compound  symmetry  method  second-order elastic constant C12 [GPa]
BaNi9Sr5  P63/mmc, no. 194  ML-r2SCAN  36
V3In2Ga3Ni14  P-6, no. 174  ML-r2SCAN  146
Mg4Ti3N2O3  Cmmm, no. 65  ML-r2SCAN  76
Mg4NiSe5  I-4, no. 82  ML-r2SCAN+rVV10  44
Hf8ScAl3Ir3Rh9  P-3m1, no. 164  ML-r2SCAN  167
La6Zn5Al  Cmmm, no. 65  ML-r2SCAN  16
MgPt3Al2  P63/mmc, no. 194  ML-r2SCAN  137
CaPbOS  Pbcm, no. 57  ML-r2SCAN  25
antiperovskite Mg3SbN  -  ML-r2SCAN  47
La2RhP  Aea2  ML-r2SCAN  58
Zr2Co3Pt2  P4332  ML-r2SCAN  145
Ni(AlF4)F  C2/c  ML-r2SCAN+U  43
Sr2Al(PO4)(OH)4  I-4, no. 82  ML-r2SCAN  43
ThScAl  P-62m, no. 189  ML-r2SCAN  42
Ba10Ge6Cl  I-42m, no. 121  ML-r2SCAN  15
Hf3Si2S  P63/mmc, no. 194  ML-r2SCAN  86
V3FeNi8Pd24  Fmmm  ML-r2SCAN  155
NbPdSn2  P4/nmm, no. 129  ML-r2SCAN  104
Sr5AgAu  P6222  ML-r2SCAN  15
K3NaCa4As4  R3, no. 146  ML-r2SCAN  19
Mg7PtGe2  P3m1  ML-r2SCAN  41
Ti3GaCr4  C2/m  ML-r2SCAN  54
ZnSiP2  I-42d, no. 122  ML-r2SCAN  66
Sr4Mg5GaPb  P4/mmm, no. 123  ML-r2SCAN  18
SrY7Mn5Pb3O23  P1, no. 1  ML-r2SCAN+U  101
Mg14ZrSn  Amm2, no. 38  ML-r2SCAN  32
TbCu4Ni  F-43m, no. 216  ML-r2SCAN  103
ScLu3O6  C2, no. 5  ML-r2SCAN and HSE06  122
TaWRe2  Fm-3m  ML-r2SCAN  220
PtIrTe4  P2/m, no. 10  ML-r2SCAN+rVV10  41
CrNbO4  Pnma, no. 62  ML-r2SCAN+U  99
Mg6GaSn  P4/mmm, no. 123  ML-r2SCAN  28